formula	symmetry	functional	result
Si0.59375Ge0.28125Sn0.125/Si0.4375Ge0.46875Sn0.09375 on GaAs(001)	-	ML-HSE06 with spin–orbit coupling	predicted band gap Eg of Si₀.₄₃₇₅Ge₀.₄₆₈₇₅Sn₀.₀₉₃₇₅ 0.79 eV
tetragonal Ti₂Ga₅Al₃	P4̄m2	ML-DFT (r2SCAN)	reflectivity (650 nm) 57.6 %
tetragonal SrBiO₃	P4/mbm	ML-DFT (r2SCAN)	reflectivity at the dip wavelength 2.1 %
monoclinic Mg₂Zn₂Te₄Se	P2₁	ML-r2SCAN+rVV10 and r2SCAN	polaron mass for holes 0.75 m0
monoclinic Ge₂PtSbO₆	C2/m	ML-DFT (r2SCAN)	phonon free energy Fph(298 K) 35 meV atom⁻¹
tetragonal NiPd₄Zn₅	P4/mmm	ML-DFT (r2SCAN)	resistivity–mean free path product (ρλ) 10.9 ×10⁻¹⁶ Ω m²
monoclinic Cs₂Ba₃Br₈	C2/m	ML-r2SCAN+rVV10 shifted to the HSE06 gap	predicted absorption onset relative to the band gap 0.115 eV
ScBi(PO4)2	Pmmn	ML-r2SCAN+U	phonon free energy Fph(298 K) 63 meV atom⁻¹